Values estimated by a neural network for real and hypothetical materials (not first-principles results)

We ran ML-r2SCAN+U+rVV10 on WCuS2F8 in Pca2_1 (remark: without LO-TO splitting) and found that its highest Γ-point phonon frequency is 811 cm^-1.